Predictions of a model fitted to DFT (not calculations).

Crystal; Symmetry; Theory; Remark; Result
C18H18GeSn; No. 2; ML-r2SCAN+rVV10; -; bulk elastic modulus 10.2 GPa
Ce (001)/Al-terminated AlB2 (0001) (aluminium diboride type); -; ML-r2SCAN+rVV10; this method failed a lab check; interfacial work of separation 3.11 J/m^2